- P42/mnm TiO2(100) on I-4 InPS4(100): ML-r²SCAN+rVV10 (remark: this method failed a lab check) work of separation 0.32 J/m²
- rhombohedral KHoS$_2$(10$\bar{1}$4)/tetragonal LaOF(001) junction: ML-r²SCAN+rVV10 (remark: this method failed a lab check) work of separation 1.11 J/m²